ML-r2SCAN with hybrid band edges predicts that an amorphous Si0.8Tm0.2O1.9/single-layer WS2 stack (remark: a learned potential made the glass; this method failed a lab check; 4f levels left out) has a conduction band discontinuity (Si0.8Tm0.2O1.9 relative to WS2) of 2.43 eV.

ML-HSE06 hybrid DFT gives Mg3Cu5Hg2Se10 (space group C2/m) an estimated band gap E_g of 0.00 eV.

ML-HSE06 hybrid DFT gives La15ScTi24O72 (space group P1, no. 1) an estimated band gap E_g of 4.48 eV.

ML-r2SCAN meta-GGA gives Ti3SiC2 on β-Ga2O3(100) an areal energy density of the interface of -3.22 J/m².

ML-r2SCAN meta-GGA gives MgTiN2 (space group Cm, no. 8) an E_f of -1.50 eV/atom.

ML-HSE06 hybrid DFT gives C7H2NBr2Cl (space group P21/m, no. 11) an estimated band gap E_g of 3.49 eV.

ML-r2SCAN+U gives Mg2MnMoO6 (space group P1, no. 1) (remark: without LO-TO splitting) an ω_max(Γ) of 743 cm^-1.

ML-r2SCAN meta-GGA predicts that the (10-1) surface of Hf8CrW (space group P-1) has a work function Φ of 3.47 eV.

ML-r2SCAN meta-GGA predicts that Pd6PtZn (100) (space group Fm-3m, no. 225) has a work function Φ of 4.91 eV.

ML-r2SCAN meta-GGA predicts that the (111) surface of RbF (rubidium fluoride) (space group Fm-3m, no. 225) (from the bulk band edges) has an IP of 5.94 eV.

ML-r2SCAN meta-GGA gives MnPt2Cu (space group P4/mmm) an incompressibility of 198 GPa.

ML-r2SCAN meta-GGA gives SiO2/HfO2 (amorphous, oxide dipole layer with Eu/Tc = 75/25) (remark: a learned potential made the glass; this method failed a lab check; the HfO2 is largely crystalline) a threshold voltage shift of -0.368 V.